A fitted model's guesses (not first-principles results)

Compound; Symmetry; Case; Functional; Remark; Result
P4/mmm PdHg(111) on Fd-3m Ge(100); -; -; ML-r2SCAN+rVV10; this method failed a lab check; ideal work of separation 2.01 J/m^2
TiOBr in bilayer form; -; -; ML-r2SCAN+rVV10; this method failed a lab check; W_sep 0.232 J/m^2
Nb3S2; I4/mmm, tetragonal; -; ML-LDA; -; enthalpy of formation -0.88 eV per atom
Er3Au4Ga4; Immm; -; ML-r2SCAN; 4f levels left out; predicted electronic band gap 0.00 eV
Sc3FeC4/aluminum arsenide (110) Schottky contact; -; -; ML-r2SCAN with HSE06 band edges; this method failed a lab check; electron Schottky barrier 0.61 eV
Ti3Rh gate electrode on a-Al2O3; -; -; ML-r2SCAN; "a learned potential made the glass; this method failed a lab check"; effective work function of the metal on the dielectric 3.75 eV
Mn2PbO6(10-10); P-31m, trigonal; from the bulk band edges; ML-r2SCAN+U; -; E_vac − E_VBM 7.57 eV
Sr4CaMgCd6As7P; Fmm2; at 300 K; ML-r2SCAN+rVV10; -; k_L (no isotope scattering) 1.28 W/mK
amorphous (Ta2O5)0.471(SrO)0.529; -; -; ML-r2SCAN+rVV10; a learned potential made the glass; Young modulus 72 GPa
β-AlGaO3/β-In0.25Ga1.75O3 heterojunction, pseudomorphic on β-Al0.25Ga1.75O3(001); -; -; an ML model of a dielectric-dependent hybrid + spin-orbit coupling; this method failed a lab check; conduction-band offset (β-In0.25Ga1.75O3 minus β-AlGaO3) -1.11 eV
Rh3Sb2Te2; P2_1/c, monoclinic; V(Sb)× defect, Sb-rich limit; ML-r2SCAN; -; E_f 2.45 eV
V4Cr9Ge6Ir2; Pmn2_1, orthorhombic; -; ML-r2SCAN; -; predicted electronic band gap 0.00 eV